Surrogate-model predictions

## Rh₂P(111)/RbSmSe₂(101̄4)
surrogate r²SCAN+rVV10 results
remark: this method failed a lab check: work of separation
work per unit area to separate the interface into two free surfaces: 0.97 J/m²